Values estimated by a neural network for possibly hypothetical materials (not simulated directly):

an ML model of a dielectric-dependent hybrid + SOC run on junction between β-In0.25Al0.75GaO3 and β-Ga0.5Al1.5O3, strained to β-Ga2O3 (001) (remark: this method failed a lab check) finished: ΔE_v (first layer relative to the second layer) = 0.3 eV
an ML model of a dielectric-dependent hybrid + SOC run on Ba0.5Ca0.5HfO3/LaInO3 on BaTiO3(001) (remark: this method failed a lab check) finished: ΔE_v (first layer relative to the second layer) = -0.7 eV
an ML model of a dielectric-dependent hybrid + SOC run on Ca0.5Pb0.5ZrO3/AgNbO3 on La0.5Y0.5Al0.25Lu0.75O3(001) (remark: this method failed a lab check) finished: ΔE_v (first layer relative to the second layer) = 0.2 eV
an ML model of a dielectric-dependent hybrid + SOC run on β-Al0.5Ga1.5O3/β-Al1.5In0.5O3 on β-Al0.25Ga1.75O3(010) (remark: this method failed a lab check) finished: ΔE_v (first layer relative to the second layer) = 0.3 eV
an ML model of a dielectric-dependent hybrid + SOC run on junction between PbHfO3 and KSb0.25Nb0.75O3, strained to KTa0.5Nb0.5O3 (001) (remark: this method failed a lab check) finished: ΔE_v (first layer relative to the second layer) = 0.9 eV
an ML model of a dielectric-dependent hybrid + SOC run on junction between β-Ga1.75In0.25O3 and β-Ga0.5Al1.5O3, strained to β-Al0.5In0.25Ga1.25O3 (010) (remark: this method failed a lab check) finished: ΔE_v (first layer relative to the second layer) = 0.1 eV
an ML model of a dielectric-dependent hybrid + SOC run on junction between β-Ga2O3 and β-Ga0.75Al1.25O3, strained to β-In0.25Ga1.75O3 (010) (remark: this method failed a lab check) finished: ΔE_v (first layer relative to the second layer) = 0.1 eV
an ML model of a dielectric-dependent hybrid + SOC run on junction between KNbO3 and LaIn0.75Sc0.25O3, strained to Ba0.5Pb0.5Zr0.5Ti0.5O3 (001) (remark: this method failed a lab check) finished: ΔE_v (first layer relative to the second layer) = 0.2 eV
an ML model of a dielectric-dependent hybrid + SOC run on junction between β-In0.5Al0.5GaO3 and β-Ga1.25Al0.75O3, strained to β-Al1.25In0.5Ga0.25O3 (001) (remark: this method failed a lab check) finished: ΔE_v (first layer relative to the second layer) = 0.2 eV
an ML model of a dielectric-dependent hybrid + SOC run on junction between Sr0.5Ba0.5HfO3 and Ba0.5Pb0.5Hf0.75Sn0.25O3, strained to PbZrO3 (001) (remark: this method failed a lab check) finished: ΔE_v (first layer relative to the second layer) = -0.7 eV
an ML model of a dielectric-dependent hybrid + SOC run on junction between KNbO3 and CaZrO3, strained to BaZr0.5Ti0.5O3 (001) (remark: this method failed a lab check) finished: ΔE_v (first layer relative to the second layer) = 0.7 eV
an ML model of a dielectric-dependent hybrid + SOC run on junction between PbHf0.5Zr0.5O3 and CaHfO3, strained to LaScO3 (001) (remark: this method failed a lab check) finished: ΔE_v (first layer relative to the second layer) = 1.1 eV
an ML model of a dielectric-dependent hybrid + SOC run on junction between β-Ga1.75Al0.25O3 and β-In0.5Al0.5GaO3, strained to β-Al0.5Ga1.5O3 (−201) (remark: this method failed a lab check) finished: ΔE_v (first layer relative to the second layer) = -0.5 eV
an ML model of a dielectric-dependent hybrid + SOC run on junction between AgTaO3 and AgNbO3, strained to GdScO3 (001) (remark: this method failed a lab check) finished: ΔE_v (first layer relative to the second layer) = -0.2 eV
an ML model of a dielectric-dependent hybrid + SOC run on β-Al1.25Ga0.75O3/β-Al0.5Ga1.5O3 on β-In0.25Ga1.75O3(010) (remark: this method failed a lab check) finished: ΔE_v (first layer relative to the second layer) = -0.1 eV
an ML model of a dielectric-dependent hybrid + SOC run on junction between PbTiO3 and KNbO3, strained to Ba0.5Pb0.5TiO3 (001) (remark: this method failed a lab check) finished: ΔE_v (first layer relative to the second layer) = 1.0 eV
an ML model of a dielectric-dependent hybrid + SOC run on junction between β-Al0.75In0.5Ga0.75O3 and β-Ga2O3, strained to β-Al0.75In0.25GaO3 (−201) (remark: this method failed a lab check) finished: ΔE_v (first layer relative to the second layer) = 0.3 eV
an ML model of a dielectric-dependent hybrid + SOC run on junction between β-Ga1.75In0.25O3 and β-Ga1.25Al0.75O3, strained to β-AlIn0.5Ga0.5O3 (001) (remark: this method failed a lab check) finished: ΔE_v (first layer relative to the second layer) = 0.0 eV
an ML model of a dielectric-dependent hybrid + SOC run on junction between β-Al1.25In0.5Ga0.25O3 and β-Al0.75In0.5Ga0.75O3, strained to β-Al0.75Ga1.25O3 (−201) (remark: this method failed a lab check) finished: ΔE_v (first layer relative to the second layer) = -0.2 eV
an ML model of a dielectric-dependent hybrid + SOC run on junction between β-Al0.75In0.5Ga0.75O3 and β-AlGaO3, strained to β-Al1.5Ga0.5O3 (−201) (remark: this method failed a lab check) finished: ΔE_v (first layer relative to the second layer) = 0.6 eV
an ML model of a dielectric-dependent hybrid + SOC run on junction between PbTi0.75Zr0.25O3 and CaSnO3, strained to Sr0.5Pb0.5TiO3 (001) (remark: this method failed a lab check) finished: ΔE_v (first layer relative to the second layer) = 1.8 eV
an ML model of a dielectric-dependent hybrid + SOC run on KTaO3/SrHf0.25Ti0.75O3 on GdScO3(001) (remark: this method failed a lab check) finished: ΔE_v (first layer relative to the second layer) = -0.2 eV
an ML model of a dielectric-dependent hybrid + SOC run on β-AlIn0.25Ga0.75O3/β-Al1.25In0.5Ga0.25O3 on β-AlGaO3(001) (remark: this method failed a lab check) finished: ΔE_v (first layer relative to the second layer) = -0.1 eV
an ML model of a dielectric-dependent hybrid + SOC run on SrHf0.25Ti0.75O3/SrHfO3 on Sr0.5Pb0.5TiO3(001) (remark: this method failed a lab check) finished: ΔE_v (first layer relative to the second layer) = 0.5 eV
an ML model of a dielectric-dependent hybrid + SOC run on junction between PbGe0.5Zr0.5O3 and KNb0.25Ta0.75O3, strained to SrTiO3 (001) (remark: this method failed a lab check) finished: ΔE_v (first layer relative to the second layer) = 1.0 eV
an ML model of a dielectric-dependent hybrid + SOC run on Sr0.5Pb0.5HfO3/Ba0.5Sr0.5TiO3 on LaAl0.25Sc0.75O3(001) (remark: this method failed a lab check) finished: ΔE_v (first layer relative to the second layer) = 0.5 eV
an ML model of a dielectric-dependent hybrid + SOC run on YInO3/Ca0.5Pb0.5ZrO3 on BaSnO3(001) (remark: this method failed a lab check) finished: ΔE_v (first layer relative to the second layer) = -0.8 eV
an ML model of a dielectric-dependent hybrid + SOC run on junction between β-Ga2O3 and β-AlGaO3, strained to β-Al1.25In0.25Ga0.5O3 (010) (remark: this method failed a lab check) finished: ΔE_v (first layer relative to the second layer) = 0.0 eV
an ML model of a dielectric-dependent hybrid + SOC run on junction between β-Al1.25In0.5Ga0.25O3 and β-Al1.5In0.25Ga0.25O3, strained to β-Al0.5Ga1.5O3 (−201) (remark: this method failed a lab check) finished: ΔE_v (first layer relative to the second layer) = 0.3 eV
an ML model of a dielectric-dependent hybrid + SOC run on NaTaO3/La0.5Y0.5Sc0.75In0.25O3 on LaGaO3(001) (remark: this method failed a lab check) finished: ΔE_v (first layer relative to the second layer) = -0.3 eV
an ML model of a dielectric-dependent hybrid + SOC run on BiAl0.75Lu0.25O3/PbZr0.25Ti0.75O3 on K0.5Ag0.5TaO3(001) (remark: this method failed a lab check) finished: ΔE_v (first layer relative to the second layer) = -0.5 eV
an ML model of a dielectric-dependent hybrid + SOC run on junction between LaLu0.5Sc0.5O3 and KTaO3, strained to KNbO3 (001) (remark: this method failed a lab check) finished: ΔE_v (first layer relative to the second layer) = 0.4 eV